A fitted model's guesses for materials that may not exist (not simulated directly)

ML-r2SCAN gives RuLa4CI2 [P-3m1, No. 164] a bulk elastic modulus of 47.3 GPa. ML-r2SCAN gives CrZr2SrGe3F10 [P4/nmm, No. 129] a bulk elastic modulus of 66 GPa. ML-r2SCAN+rVV10 predicts that SrBi2S4 [R-3m] has a bulk elastic modulus of 37.0 GPa. ML-r2SCAN gives In2MgGeI4 [I-4, No. 82] a bulk elastic modulus of 12.4 GPa. ML-r2SCAN predicts that Cu2SrGeS4 [P3121, No. 152] has a bulk elastic modulus of 65 GPa. ML-r2SCAN gives Zn3PdBa4 [Pmm2, No. 25] a bulk elastic modulus of 20.7 GPa. ML-r2SCAN+rVV10 predicts that TiP4Pt2Pb12Se8 [P4mm, No. 99] has a bulk elastic modulus of 55 GPa. ML-r2SCAN gives Rh2RuSi4 [I4122, No. 98] a bulk elastic modulus of 200 GPa. ML-r2SCAN gives Na5Al4Ga20Pt6 [P-4m2] a bulk elastic modulus of 80 GPa. ML-r2SCAN+rVV10 gives La3Y4Ga6Te3RuAu6 [R3m, No. 160] a bulk elastic modulus of 84 GPa. ML-r2SCAN gives Bi4Nb3Y2 [I4/mmm, No. 139] a bulk elastic modulus of 53 GPa. ML-r2SCAN+rVV10 predicts that Rb2Mo2S5 [C2/c] has a bulk elastic modulus of 27.3 GPa.